Formula; Space group; Theory; Speed of longitudinal sound waves [km/s]
TiMoInGa; Pmmm; ML-r²SCAN; 5.22
La2IrAgSb4; P-4m2; ML-r2SCAN+rVV10; 3.75